Values estimated by a neural network (not calculations):

formula & symmetry & functional & result \\
\hline
CaAl$_{2}$O$_{4}$ (monocalcium aluminate) & No. 74 & ML-DFT-HSE06 & electronic zero-frequency reflectivity R(0) 0.075 \\
Nb4Co6Ge6Rh3 & P-6 & ML-DFT-r2SCAN & spin polarization of the current 12 % \\
TaOBr$_{3}$ (tantalum oxytribromide) & No. 113 & ML-r2SCAN+rVV10 & Pugh's ductility index (B/G) 1.54 \\
Zr4CoBi2 & Imm2 & ML-DFT-r2SCAN & wavelength of the reflectance dip 483 nm \\
ZrIr$_{2}$Pt(111) slab & No. 123 & ML-DFT-r2SCAN & half the trace of the surface stress tensor (tensile positive) 2.71 N/m \\
FeLaPd4Zr2 & Pmmn & ML-DFT-r2SCAN & spectral reflectance R(λ) at 650 nm 53.1 % \\
GaAl$_{2}$P$_{3}$ & No. 156 & ML-r2SCAN+rVV10 & lattice vibrational free energy at 600 K -72 meV per atom \\
TlLiInCl$_{6}$ & No. 5 & ML-r2SCAN+rVV10 & predicted direct band gap 1.57 eV \\
Sr$_{2}$MgAl$_{7}$Co$_{9}$P$_{3}$Pt$_{4}$ & No. 115 & ML-DFT-r2SCAN & interband ε$_{2}$ at 3 eV 10.8 \\
TiGaB$_{2}$Pd$_{3}$Ru$_{2}$ & No. 139 & ML-DFT-r2SCAN & interband ε$_{2}$ at 1 eV 30.7 \\
Rh$_{3}$In$_{3}$Ga & No. 166 & ML-DFT-r2SCAN & largest principal plasma frequency 4.73 eV \\
Pd$_{4}$Se (001)/YPt$_{3}$ (100) & - & ML-r2SCAN+rVV10 & contact potential difference Φ(Pd$_{4}$Se) − Φ(YPt$_{3}$) -0.37 eV \\